Estimated by a model fitted to DFT

With estimated r²SCAN+rVV10, we obtain for Pm-3m ThTe(110) on I-42d CuGaS2(110) (remark: this method failed a lab check: work of separation) a work of separation W$_{sep}$ of 1.7 J m⁻².

With estimated r²SCAN+rVV10, we obtain for monoclinic Cu$_{6}$Sn$_{5}$(001) grown on hexagonal Pm(0001) a work of separation W$_{sep}$ of 2.67 J m⁻².

With estimated r²SCAN+rVV10, we obtain for C2/m BiSe2(100) on P-3m1 SrZn2As2(10-11) a work of separation W$_{sep}$ of 0.64 J m⁻².

Calculations on I-42m Cu2CdGeTe4(001) on F-43m CuI(110) with estimated r²SCAN+rVV10 yield a work of separation W$_{sep}$ of 0.26 J m⁻².

With estimated r²SCAN+rVV10, we obtain for hexagonal Pd$_{2}$Ge(11$\bar{2}$1) grown on cubic nickel(100) a work of separation W$_{sep}$ of 3.66 J m⁻².

With estimated r²SCAN+rVV10, we obtain for hexagonal niobium gallium carbide (0001) grown on hexagonal potassium antimonide (0001) (remark: this method failed a lab check: work of separation) a work of separation W$_{sep}$ of 1.49 J m⁻².

With estimated r²SCAN+rVV10, we obtain for orthorhombic gadolinium scandate (001) grown on cubic zinc aluminate (110) a work of separation W$_{sep}$ of 3.04 J m⁻².

With estimated r²SCAN+rVV10, we obtain for P-6m2 ZrTe(10-11) on Pm-3m BaZrO3(110) (remark: this method failed a lab check: work of separation) a work of separation W$_{sep}$ of 1.62 J m⁻².